Surrogate-model predictions

compound & symmetry & case & theory & remark & result \\
\hline
bromellite (BeO) & - & Sc$_{Be}$–Mg$_{Be}$ center & ML-estimated HSE06 & shallow levels aren't counted & charge-state transition level (+1/-1) referenced to the VBM 7.53 eV \\
β-Si3N4 & P63/m & Y on Si's site next to interstitial H & estimated HSE06 & shallow levels aren't counted & charge-state transition level (0/-2) referenced to the VBM 4.15 eV \\
3C-SiC & #216 & P$_{Si}$–Cd$_{C}$ center & estimated HSE06 & shallow levels aren't counted & charge-state transition level (+1/0) referenced to the VBM 0.74 eV \\
hafnon (HfSiO$_4$) & - & Sn$_{Hf}$–Cd$_{Si}$ center & estimated HSE06 & shallow levels aren't counted & charge-state transition level (+2/+1) referenced to the VBM 0.03 eV \\
monoclinic ZrO$_2$ & - & V$_{Zr}$–Al$_{Zr}$ center & ML-predicted HSE06 & shallow levels aren't counted & charge-state transition level (0/-1) referenced to the VBM 1.21 eV \\
beta-Ga$_2$O$_3$ & - & Na$_{i}$–C$_{O}$ center & ML-estimated HSE06 & shallow levels aren't counted & charge-state transition level (+1/-1) referenced to the VBM 3.32 eV \\
AlN & - & Al$_{i}$–La$_{Al}$ center & estimated HSE06 & shallow levels aren't counted & charge-state transition level (+1/0) referenced to the VBM 4.99 eV \\
bixbyite In2O3 & Ia-3 & Hf on In's site next to P on In's site & ML-HSE06 & shallow levels aren't counted & charge-state transition level (+3/+1) referenced to the VBM 2.24 eV \\
HfO$_2$ & #29 & Lu$_{Hf}$–Fe$_{Hf}$ center & ML-estimated HSE06 & shallow levels aren't counted & charge-state transition level (+1/0) referenced to the VBM 0.63 eV \\
HfZrO$_4$ & #7 & W$_{Hf}$–Ba$_{Hf}$ center, long-range-ordered alloy & ML-estimated HSE06 & shallow levels aren't counted & charge-state transition level (-3/-4) referenced to the VBM 5.17 eV \\
ZnO & - & Ta$_{Zn}$–Cu$_{Zn}$ center & ML-estimated HSE06 & shallow levels aren't counted & charge-state transition level (+1/0) referenced to the VBM 2.51 eV \\
GaN & - & Sr$_{Ga}$–Mg$_{Ga}$ center & surrogate HSE06 & shallow levels aren't counted & charge-state transition level (-1/-2) referenced to the VBM 1.38 eV \\
fluorite CaF$_2$ & - & V$_{F}$–Cl$_{F}$ center & estimated HSE06 & shallow levels aren't counted & charge-state transition level (+1/0) referenced to the VBM 7.9 eV \\
hexagonal La2O3 & P-3m1 & Be on La's site next to Ga on La's site & estimated HSE06 & shallow levels aren't counted & charge-state transition level (+1/-1) referenced to the VBM 1.18 eV \\
CuAu-I ordered InGaAs2 & P-4m2 & Ge on Ga's site next to interstitial Mn, an ordered alloy & ML-estimated HSE06 & shallow levels aren't counted & charge-state transition level (+2/+1) referenced to the VBM 0.21 eV \\
alpha-Al$_2$O$_3$ & - & W$_{Al}$–Cl$_{O}$ center & surrogate HSE06 & shallow levels aren't counted & charge-state transition level (-1/-2) referenced to the VBM 7.31 eV \\
GaSb & - & Na$_{i}$–Te$_{Sb}$ center & ML-HSE06 & shallow levels aren't counted & charge-state transition level (+2/0) referenced to the VBM 0.6 eV \\
alpha-quartz SiO$_2$ & - & V$_{Si}$–Sn$_{Si}$ center & surrogate HSE06 & shallow levels aren't counted & charge-state transition level (-2/-4) referenced to the VBM 5.72 eV \\
Si & - & Mn$_{i}$–Co$_{i}$ center & ML-predicted HSE06 & shallow levels aren't counted & charge-state transition level (+1/0) referenced to the VBM 0.81 eV \\
anatase (TiO$_2$) & - & Li$_{i}$–V$_{Ti}$ center & ML-estimated HSE06 & shallow levels aren't counted & charge-state transition level (+1/-3) referenced to the VBM 1.71 eV \\
Ge & - & Ni$_{i}$–Te$_{Ge}$ center & ML-HSE06 & shallow levels aren't counted & charge-state transition level (+2/+1) referenced to the VBM 0.68 eV \\
ZrSiO$_4$ & #141 & Re$_{Zr}$–Ga$_{Zr}$ center & ML-predicted HSE06 & shallow levels aren't counted & charge-state transition level (-2/-3) referenced to the VBM 6.08 eV \\
α-quartz GeO2 & P3121 & vacancy of Ge next to a vacancy of Ge & ML-HSE06 & shallow levels aren't counted & charge-state transition level (-1/-2) referenced to the VBM 3.48 eV \\
rutile SnO2 & P42/mnm & Hf on Sn's site next to interstitial C & ML-predicted HSE06 & shallow levels aren't counted & charge-state transition level (+2/0) referenced to the VBM 2.54 eV \\